Predictions of a model fitted to DFT for possibly hypothetical materials (not first-principles results).

ML-r²SCAN+D3 run on a-Si₂₄Te₄₈Se₂₈ (remark: a learned potential made the glass) finished: per-atom formation energy = -0.11 eV/atom
ML-r²SCAN with HSE06's shift run on amorphous Co77Na23 oxynitride with 7% N (remark: a learned potential made the glass; this method failed a lab check) finished: predicted Tauc gap = 3.59 eV